Surrogate-model predictions for real and hypothetical materials

When tetragonal TaZrSc2N4 (I4/mcm) is calculated with ML-r2SCAN, the E_f is -1.88 eV per atom. We ran ML-r2SCAN+rVV10 with HSE06 band edges on the AgInSe2(101) [I-42d]/RbLaS2(10-14) [R-3m] interface, coincidence cell 2 and found that its valence-band edge of AgInSe2 above that of RbLaS2 is 0.71 eV. We ran ML-r2SCAN on the (111) surface of RuRh6Pd (P4/mmm) and found that its r²SCAN ΔE_ads(H) is -0.69 eV. When Nb on Zr's site in Ca2ZrTiSi2O10 (P-1) is calculated with ML-r2SCAN with HSE06 band edges (remark: further charges may be stable), the ε(+/0) − Ev is 3.97 eV. We ran ML-r2SCAN on a neutral missing Ba atom in orthorhombic WBa2O5 (Pnma) (Ba-rich conditions) and found that its formation energy E_f is 8.81 eV. We ran ML-r2SCAN+rVV10 on Rh(111) on a PtSi(111) substrate (remark: this method failed a lab check) and found that its interface separation energy is 3.92 J/m^2. We ran ML-HSE06 on BaAl4O7 (C2/c) and found that its electronic dielectric constant is 2.68. We ran ML-r2SCAN on hexagonal Cr4Y4Si3SbAsC2 (P-6m2) and found that its E_f is -0.59 eV per atom.